Within ML-r²SCAN, Bi and Ti on each other's sites in sillenite Bi₁₂O₂₀Ti (charge: 0) is found to have an antisite pair formation energy (nearby sites) of 1.45 eV.

monoclinic Co₁₅O₄Rh₃Si (Pm) was studied in ML-r²SCAN, where its room-temperature resistivity equals 59 uOhm cm.